Calculated results with some random noise added

Q: What does approximate DFT-HSE06 give for an O–N defect pair (O_C–N_C) in carbon (Fd-3m)?
A: The pairing energy ((N_C–O_C)^{0} formed from N_C^{0} + O_C^{0}, positive = bound) is 4.23 eV.

Q: What does approximate DFT-HSE06 give for a H–F defect pair (H_i–F_O) in cubic scandium oxide?
A: The pairing energy (Fermi level at the host's own trapped hole's level, positive = bound) is -0.27 eV.

Q: What does approximate DFT-HSE06 give for a vacancy–Si defect pair (Va_O–Si_Al) in rhombohedral lanthanum aluminate (R-3c)?
A: The pairing energy ((Si_Al–Va_O)^{+} formed from Si_Al^{+} + Va_O^{0}, positive = bound) is 0.41 eV.

Q: What does approximate DFT-HSE06 give for Zn on In's site next to a vacancy of In in bixbyite In2O3 (Ia-3) (remark: the host may rearrange around Zn_In–v_In(0))?
A: The pairing energy (neutral defects, positive = bound) is 0.75 eV.